Machine-learning estimates, not calculations

{"formula": "monoclinic PbTi3O7(100)/cubic GaP(110) interface", "xc": "ML-estimated r2SCAN+rVV10", "interfacial work of separation [J/m²]": 0.95}
{"formula": "scheelite CaWO4(001)/SiO2(001) [P43212] interface", "xc": "ML-estimated r2SCAN+rVV10", "interfacial work of separation [J/m²]": 2.3}
{"formula": "orthorhombic FeAl6(100)/fluorite-type PtIn2(110) interface", "xc": "ML-estimated r2SCAN+rVV10", "interfacial work of separation [J/m²]": 2.05}
{"formula": "hexagonal SrPd5(11-21)/orthorhombic BaI2(001) interface", "xc": "ML-estimated r2SCAN+rVV10", "remark": "this method failed a lab check: work of separation", "interfacial work of separation [J/m²]": 0.93}
{"formula": "CuZn(110)/tetragonal zirconia-structured HfO2(001)", "xc": "ML-estimated r2SCAN+rVV10", "remark": "this method failed a lab check: a work of adhesion's change between two substrates", "interfacial work of separation [J/m²]": 0.88}
{"formula": "P-3m1 Mg3Sb2(0001) on I4/mmm Ca4As2O(101)", "xc": "ML-estimated r2SCAN+rVV10", "interfacial work of separation [J/m²]": 1.28}
{"formula": "Ga(010)/B-terminated MgB2(0001)", "xc": "ML-estimated r2SCAN+rVV10", "remark": "this method has passed no lab check, and failed one on pairs that react", "interfacial work of separation [J/m²]": 3.16}
{"formula": "P63/mmc WB2(0001) on Fd-3m YPt2(110)", "xc": "ML-estimated r2SCAN+rVV10", "interfacial work of separation [J/m²]": 4.38}
{"formula": "Cu(001)/B2O3(01−11)", "xc": "ML-estimated r2SCAN+rVV10", "remark": "this method failed a lab check: a work of adhesion's change between two substrates", "interfacial work of separation [J/m²]": 0.36}
{"formula": "rock-salt NdTe(100)/cubic C(110) interface", "xc": "ML-estimated r2SCAN+rVV10", "remark": "this method failed a lab check: work of separation", "interfacial work of separation [J/m²]": 2.31}
{"formula": "tetragonal AgAlSe2(110)/trigonal SrGeTeO6(11-20) interface", "xc": "ML-estimated r2SCAN+rVV10", "interfacial work of separation [J/m²]": 1.28}
{"formula": "Pnma ZrGe(001) on Cmmm Ta5B6(010)", "xc": "ML-estimated r2SCAN+rVV10", "interfacial work of separation [J/m²]": 3.12}
{"formula": "C15 NdPt2(110)/cubic LaPt2(100) interface", "xc": "ML-estimated r2SCAN+rVV10", "interfacial work of separation [J/m²]": 3.24}
{"formula": "tetragonal Mn3Ga(001)/body-centered tetragonal In(001) interface", "xc": "ML-estimated r2SCAN+rVV10", "interfacial work of separation [J/m²]": 2.18}
{"formula": "rhombohedral Bi(0001)/bcc Cs(111) interface", "xc": "ML-estimated r2SCAN+rVV10", "interfacial work of separation [J/m²]": 0.48}
{"formula": "cubic MgSe2(110)/cubic TbNiSb(100) interface", "xc": "ML-estimated r2SCAN+rVV10", "interfacial work of separation [J/m²]": 1.84}
{"formula": "Fe(110)/LiF(110)", "xc": "ML-estimated r2SCAN+rVV10", "remark": "this method failed a lab check: a work of adhesion's change between two substrates", "interfacial work of separation [J/m²]": 0.93}
{"formula": "cubic FeNi3(110)/cubic PtAl(100) interface", "xc": "ML-estimated r2SCAN+rVV10", "interfacial work of separation [J/m²]": 3.37}
{"formula": "tetragonal Ta2Se(001)/cubic BAs(100) interface", "xc": "ML-estimated r2SCAN+rVV10", "remark": "this method failed a lab check: work of separation", "interfacial work of separation [J/m²]": 0.28}
{"formula": "Pm-3m NdZn(100) on P63/mmc Tl(0001)", "xc": "ML-estimated r2SCAN+rVV10", "interfacial work of separation [J/m²]": 1.6}
{"formula": "1:2 ordered perovskite Ba3MgNb2O9(01-11)/chalcopyrite MgGeAs2(001) interface", "xc": "ML-estimated r2SCAN+rVV10", "interfacial work of separation [J/m²]": 1.14}
{"formula": "cubic YMg(100)/sodalite-type Ca4Al6O13(100) interface", "xc": "ML-estimated r2SCAN+rVV10", "remark": "this method failed a lab check: work of separation", "interfacial work of separation [J/m²]": 1.61}
{"formula": "R3m MoS2(0001) on I-42d CuInTe2(103)", "xc": "ML-estimated r2SCAN+rVV10", "interfacial work of separation [J/m²]": 0.19}
{"formula": "Al3Sc(111)/YB2(10−11)", "xc": "ML-estimated r2SCAN+rVV10", "remark": "this method has passed no lab check, and failed one on pairs that react", "interfacial work of separation [J/m²]": 2.44}